Values estimated by a neural network for materials that may not exist (not simulated directly):

| Crystal | Space group | System | Theory | Remark | Result |
|---|---|---|---|---|---|
| Ti(0001)–lithium niobate-structured LiTaO₃(101̄0) interface | - | - | ML-r2SCAN+rVV10 | this method failed a lab check | separation work 2.7 J/m² |
| BeInTlSe₄ | I4̄, #82 | - | ML-r2SCAN and r2SCAN+rVV10 | - | static k value 12 |
| CoSnNbO₆ | P2₁2₁2, #18 | - | ML-r2SCAN+U | - | estimated energy band gap 2.1 eV |
| MgLa₂O₄ | P4₁22, #91 | missing O atom (v_O), in the growth limit that most favours this defect | ML-r2SCAN with HSE06 band edges | further charges may be stable | midgap formation energy -1.6 eV |
| Al₄Ge₃ | I4̄m2, #119 | (1 1 6) slab | ML-r²SCAN | - | work function φ 4.5 eV |
| amorphous AsSbSe (atomic ratio As:Sb:Se = 18:5:77) | - | - | ML-r2SCAN+rVV10 | a learned potential made the glass | mass density 4.4 g/cm3 |
| amorphous Al–Ga–Hf–O (21.3 at.% Al, 15 at.% Ga, 3.1 at.% Hf and 60.6 at.% O) | - | - | ML-r²SCAN | a learned potential made the glass | formation energy -2.8 eV per atom |
| Ba(110) on BaF2(111) (fluorite structure) | - | - | ML-r2SCAN+rVV10 with HSE06 band edges | - | Φ_Bn 1.2 eV |